Neural-network predictions for real and hypothetical materials

According to ML-r2SCAN, from the Fermi surface, AuCuY [Pnma] has an average Drude plasma frequency of 4.08 eV.
According to ML-r2SCAN+rVV10, Hg5O4Te [P3m1] has a free-carrier plasma frequency of 0.92 eV.
At the ML-r²SCAN level, AgPtZn4 [P-4m2] shows a free-carrier plasma frequency of 7.23 eV.
At the ML-r²SCAN level, Cu4Pd15Sc [P4/mmm] shows a free-carrier plasma frequency of 4.49 eV.